Estimates from a network trained on simulations (not first-principles results):

When amorphous B47Ti41Ge9Al3 oxide is calculated with ML-r2SCAN with HSE06's shift (remark: a learned potential made the glass; this method failed a lab check), the predicted optical band gap E_g from the Tauc plot is 4.36 eV.
We ran ML-r2SCAN with HSE06's shift on non-crystalline Se0.49Ge0.43Sb0.08 (remark: a learned potential made the glass; this method failed a lab check) and found that its predicted optical band gap E_g from the Tauc plot is 0.81 eV.
When Cd2PtAmO6 (No. 12) is calculated with ML-DFT (r2SCAN), the electron effective mass is 10.2 m₀.
When the Pt(001)/Ta2C(01−11) interface is calculated with ML-r2SCAN+rVV10 (remark: this method failed a lab check), the ideal work of separation (W_sep) is 5.07 J m-2.
When amorphous Ga0.8Nd0.2O1.5 on 4H-SiC is calculated with ML-r2SCAN with hybrid band edges (remark: a learned potential made the glass; this method failed a lab check; 4f levels left out), the conduction band offset E_c(Ga0.8Nd0.2O1.5) − E_c(4H-SiC) is -0.59 eV.
We ran ML-DFT (r2SCAN) on Zr2Rh on CdTe(110) and found that its specific interfacial energy is 0.21 J m-2.
We ran ML-r2SCAN with HSE06 band edges on Fe3Sn on diamond(001) (remark: this method failed a lab check) and found that its Φ_Bn is 4.17 eV.
When the Na(110)/V2O5(001) interface is calculated with ML-r2SCAN+rVV10 with HSE06 band edges, the Φ_Bn is 0.36 eV.
We ran ML-DFT (r2SCAN) on Cs2Hg2O3 (No. 62) and found that its r2SCAN high-frequency relative permittivity is 3.56.
When LaZn3Al (No. 67) is calculated with ML-DFT (r2SCAN), the predicted VBM–CBM gap is 0.00 eV.
We ran ML-r2SCAN+rVV10 on ordered ZnSnSb0.5P1.5 (No. 5) and found that its isotope-pure κ_ph at T = 300 K, averaged over directions (BTE, r2SCAN) is 21.0 W/m·K.
We ran ML-r2SCAN, quasi-harmonic to first order on Zr3InN (No. 221) and found that its r²SCAN orientation-averaged coefficient of linear thermal expansion at 300 K is 6.3 ×10⁻⁶ K⁻¹.
When ScAm2O6 (No. 136) is calculated with ML-PBEsol+U, the ε(0) is 23.1.
We ran ML-DFT (PBEsol) on GdIrGe (No. 227) and found that its shear elastic modulus is 55 GPa.
We ran ML-hybrid DFT (HSE06) on Cs2AgP (No. 63) and found that its electronic dielectric constant is 5.91.
When a (20-1)-oriented C8H14N2O9Ba surface (No. 15) (from the bulk band edges) is calculated with ML-hybrid DFT (HSE06), the VBM depth below vacuum is 7.18 eV.
We ran ML-r2SCAN+rVV10 on TlCu3S2 (P-3m1) and found that its electron effective mass is 0.40 m₀.
We ran ML-hybrid DFT (HSE06) on interstitial H in Ge3N4 (Fd-3m) (remark: further charges may be stable) and found that its transition level ε(1+/0) measured from the VBM is 3.24 eV.
We ran ML-hybrid DFT (HSE06) on Li3AgO3 (P42/mnm) and found that its predicted VBM–CBM gap is 2.89 eV.
We ran ML-r2SCAN+rVV10 on LaO2 (No. 15) and found that its E_f is -3.19 eV/atom.
We ran ML-DFT (r2SCAN) on SbAg2Ga3 (No. 191) and found that its E_f is 0.10 eV/atom.
We ran ML-DFT (r2SCAN) on Mg8Ni2Pt (No. 12) and found that its Drude plasma energy ħΩ_p is 5.22 eV.
We ran ML-DFT (r2SCAN) on ordered CaSnSe0.25S1.75 (No. 160) and found that its shear elastic modulus is 31.9 GPa.
When Ba2SnTe2S2 (P21/m) is calculated with ML-r2SCAN+rVV10, the valence-band hole effective mass is 0.55 m₀.
We ran ML-DFT (r2SCAN) on MnNb4Cr3PbW3 (No. 63) and found that its E_f is 0.08 eV/atom.
When Ca4Al3CoW4S18O6 (No. 2) is calculated with ML-r2SCAN+U and HSE06, the ε(0) is 9.2.
We ran ML-DFT (r2SCAN) on ZrMo2C2 (No. 123) and found that its electron-phonon resistivity at 300 K is 25.7 μΩ cm.
When ordered Hf3Ta0.25Nb0.75N4 (No. 74) is calculated with ML-hybrid DFT (HSE06), the predicted VBM–CBM gap is 0.00 eV.
We ran ML-DFT (r2SCAN) on ordered Hf0.75Zr0.25ZnCu4 (No. 216) and found that its predicted VBM–CBM gap is 0.00 eV.
We ran ML-DFT (r2SCAN) on Sr2Sc2O5 (No. 71) and found that its electron effective mass is 0.86 m₀.
When GaCrMo2O8 (No. 71) is calculated with ML-r2SCAN+U, the electron effective mass is 2.11 m₀.
We ran ML-r2SCAN+rVV10 on BeP2O6 (No. 12) and found that its B_0 is 42.6 GPa.